Task: estimate the ML-r2SCAN+rVV10 with HSE06 band edges result for In vacancy in Na2InAlTe4 (I-4) (in the growth that favours it most) (remark: further charges may be stable).
Answer: formation energy ΔE$_f$ with the Fermi level at the center of the bandgap 1.74 eV

Q: What does ML-r2SCAN with HSE06 band edges give for Bi vacancy in BiAsO4 (C2/c) (in the growth that favours it most) (remark: further charges may be stable)?
A: The formation energy ΔE$_f$ with the Fermi level at the center of the bandgap is 2.90 eV.

Task: estimate the ML-r2SCAN+rVV10 with HSE06 band edges result for antisite Cu on the Gd sublattice in CuGd$_2$NaS$_4$ (Cmcm) (optimal growth conditions for forming the defect) (remark: further charges may be stable).
Answer: formation energy ΔE$_f$ with the Fermi level at the center of the bandgap 0.99 eV

Q: What does an ML model of the study of a defect (r2SCAN+rVV10, against HSE06's band edges) give for a Sn substitutional on Al in ordered In$_{0.75}$Al$_{0.25}$As (P-43m) (remark: further charges may be stable)?
A: The mid-gap defect formation energy in the most favourable chemical-potential limit is -0.14 eV.

Task: estimate the ML model of the study of a defect (r2SCAN+rVV10, against HSE06's band edges) result for As on Sb's site in Sb16Se21S3 (P-1) (remark: further charges may be stable).
Answer: mid-gap defect formation energy in the most favourable chemical-potential limit 0.10 eV

Q: What does ML-r2SCAN with HSE06 band edges give for a C substitutional on P in Ca$_3$Ge$_2$P$_4$ (P2$_1$/c) (optimal growth conditions for forming the defect) (remark: further charges may be stable)?
A: The formation energy ΔE$_f$ with the Fermi level at the center of the bandgap is 2.27 eV.

Q: What does ML-r2SCAN with HSE06 band edges give for a N substitutional on O in ordered BaZr$_{0.5}$Ti$_{0.5}$O$_3$ (Fm-3m) (optimal growth conditions for forming the defect) (remark: further charges may be stable)?
A: The formation energy ΔE$_f$ with the Fermi level at the center of the bandgap is 1.88 eV.

Q: What does ML-r2SCAN+rVV10 with HSE06 band edges give for interstitial B in InP (F-43m) (in the growth that favours it most) (remark: further charges may be stable)?
A: The formation energy ΔE$_f$ with the Fermi level at the center of the bandgap is 4.23 eV.

Task: estimate the ML model of the study of a defect (r2SCAN, against HSE06's band edges) result for H in an interstitial position in Sc$_2$Se$_3$ (Fddd) (remark: further charges may be stable).
Answer: mid-gap defect formation energy in the most favourable chemical-potential limit 1.41 eV

Q: What does ML-r2SCAN with HSE06 band edges give for a Sr interstitial in BeSrGeO$_4$ (I-4) (optimal growth conditions for forming the defect) (remark: further charges may be stable)?
A: The formation energy ΔE$_f$ with the Fermi level at the center of the bandgap is 3.08 eV.

Task: estimate the ML-r2SCAN with HSE06 band edges result for O on N's site in BeSiN2 (Pna21) (in the growth that favours it most) (remark: further charges may be stable).
Answer: formation energy ΔE$_f$ with the Fermi level at the center of the bandgap 0.89 eV

Task: estimate the ML-r2SCAN with HSE06 band edges result for a La substitutional on Sr in Mg$_2$SrN$_2$ (P-3m1) (optimal growth conditions for forming the defect) (remark: further charges may be stable).
Answer: formation energy ΔE$_f$ with the Fermi level at the center of the bandgap -0.10 eV

Task: estimate the ML model of the study of a defect (r2SCAN, against HSE06's band edges) result for a Li substitutional on Cd in ordered Mg$_{0.5}$Cd$_{2.5}$As$_2$ (P1) (remark: further charges may be stable).
Answer: mid-gap defect formation energy in the most favourable chemical-potential limit 0.41 eV

Task: estimate the ML-r2SCAN+rVV10 with HSE06 band edges result for a Tm substitutional on W in WTe$_2$ (P6$_3$/mmc) (optimal growth conditions for forming the defect) (remark: further charges may be stable).
Answer: formation energy ΔE$_f$ with the Fermi level at the center of the bandgap 2.36 eV

Task: estimate the ML model of the study of a defect (r2SCAN+rVV10, against HSE06's band edges, with one trapped carrier's self-interaction removed) result for Zn in an interstitial position in Sn$_2$CaS$_3$ (P2$_1$/m) (remark: further charges may be stable).
Answer: mid-gap defect formation energy in the most favourable chemical-potential limit 2.14 eV

Task: estimate the ML-r2SCAN with HSE06 band edges result for a Ti interstitial in ordered Zr$_{0.75}$Ti$_{0.25}$O$_2$ (P-1) (optimal growth conditions for forming the defect) (remark: further charges may be stable).
Answer: formation energy ΔE$_f$ with the Fermi level at the center of the bandgap -1.10 eV